# Approximate values from a learned model for real and hypothetical materials (not simulated directly)

formula	space group	system	theory	formation energy [eV]
In2Pd3	P4132	neutral palladium vacancy (V_Pd), Pd-rich	ML-r²SCAN	0.97